Output of a DFT surrogate for real and hypothetical materials

## InGe3N5 in No. 4
ML-HSE results
estimated energy band gap: 2.81 eV

## CsMgNbO4 in F-43m
ML-GW (G₀W₀@r2SCAN) results
estimated energy band gap: 7.42 eV

## Cs3RbTe2O8 in P-3m1
ML-HSE results
estimated energy band gap: 4.88 eV

## cesium magnesium fluoride (Cs3Mg2F7) in No. 139
ML-HSE results
estimated energy band gap: 8.57 eV

## Rb2S (dirubidium sulfide) in No. 136
ML-DD-RSH-CAM with spin-orbit coupling results
estimated energy band gap: 4.03 eV

## Cs2Rb2Tl4Cu4Hg3S6 in No. 9
ML-HSE results
estimated energy band gap: 1.64 eV

## cesium lead selenide (Cs2Pb2Se3) in No. 198
ML-HSE results
estimated energy band gap: 2.11 eV

## SrAm2S3 in P-3m1
ML-HSE results
estimated energy band gap: 0.00 eV

## KIn(TeO3)2 in No. 109
ML-HSE results
estimated energy band gap: 4.44 eV

## CaTi(AsO4)2 in No. 15
ML-HSE results
estimated energy band gap: 4.39 eV

## potassium strontium vanadium oxide (K2SrV4O12) in No. 123
ML-HSE results
estimated energy band gap: 4.37 eV

## AlTi4Ge2AsO16 in No. 51
ML-DD-r2SCANH with spin-orbit coupling results
estimated energy band gap: 3.51 eV

## barium yttrium indium telluride (Ba2YInTe5) in No. 36
ML-HSE results
estimated energy band gap: 1.39 eV

## CrGeO4 in Cmmm
ML-HSE results
estimated energy band gap: 0.91 eV

## MnSc16Ge15O56 in No. 166
ML-HSE results
estimated energy band gap: 4.22 eV

## magnesium scandium sulfide (MgSc4S7) in No. 2
ML-HSE06 with spin-orbit coupling results
estimated energy band gap: 2.01 eV